Estimates for ideal, clean interfaces

CoSi(110) (P213) on TiS3(001) (P21/m) was studied in ML-predicted r2SCAN+rVV10 (remark: this method failed a lab check: work of separation), where its work of separation equals 1 J/m².

Te4O9(0001) (R-3) on SnSe(100) (Pnma) was studied in ML-predicted r2SCAN+rVV10, where its work of separation equals 0.4 J/m².

Within ML-predicted r2SCAN+rVV10, YB12(110) (Fm-3m) on Cs(110) (Im-3m) is found to have a work of separation of 1.2 J/m².

Ti(10-11) (P63/mmc) on MgMoN2(0001) (P63/mmc) was studied in ML-predicted r2SCAN+rVV10 (remark: this method failed a lab check: work of separation), where its work of separation equals 3.6 J/m².

Within ML-predicted r2SCAN+rVV10, Mo(100) (Im-3m) on RbLuSe2(10-14) (R-3m) (remark: this method failed a lab check: work of separation) is found to have a work of separation of 1.3 J/m².

B13C2(01-15) (R-3m) on AlInAs2(001) (P-4m2) [zincblende (100)] was studied in ML-predicted r2SCAN+rVV10 (remark: this method failed a lab check: work of separation), where its work of separation equals 1.5 J/m².

PbSe(110) (Fm-3m) on BiAlO3(11-20) (R3c) was studied in ML-predicted r2SCAN+rVV10, where its work of separation equals 0.7 J/m².

Ga(111) (Cmce) on Cr3C2(001) (Pnma) was studied in ML-predicted r2SCAN+rVV10, where its work of separation equals 3.2 J/m².

AuSn4(110) (Ccce) on BaNb4O6(001) (P4/mmm) was studied in ML-predicted r2SCAN+rVV10, where its work of separation equals 0.8 J/m².

Within ML-predicted r2SCAN+rVV10, P-6m2 TaN(11-20) on Pbcn MgNb2O6(010) (remark: this method failed a lab check: work of separation) is found to have a work of separation of 3 J/m².

InSe(0001) (P63/mmc) on SrGd2O4(001) (Pnma) was studied in ML-predicted r2SCAN+rVV10, where its work of separation equals 0.3 J/m².

Within ML-predicted r2SCAN+rVV10, Co2MnSi(211) (Fm-3m) on SnSe(100) (Pnma) (remark: this method failed a lab check: work of separation) is found to have a work of separation of 1.6 J/m².

I4/mmm Rb2HgO2(101) on C2/c GdNbO4(110) was studied in ML-predicted r2SCAN+rVV10, where its work of separation equals 0.9 J/m².

Within ML-predicted r2SCAN+rVV10, SrF2(110) (Fm-3m) on InSe(0001) (P-6m2) is found to have a work of separation of 0.2 J/m².

Within ML-predicted r2SCAN+rVV10, P-4m2 CdZnTe2(100) [zincblende (110)] on Fd-3m ZnAl2O4(100) is found to have a work of separation of 0.9 J/m².

Within ML-predicted r2SCAN+rVV10, CoGa3(001) (P42/mnm) on HoMg(100) (Pm-3m) is found to have a work of separation of 3.2 J/m².